Q: What does ML-HSE06 + spin-orbit coupling give for the Al₀.₃₇₅Ga₀.₆₂₅N/In₀.₃₁₂₅Al₀.₆₈₇₅N heterojunction on ZnO(0001)?
A: The predicted energy gap of Al₀.₃₇₅Ga₀.₆₂₅N is 3.61 eV.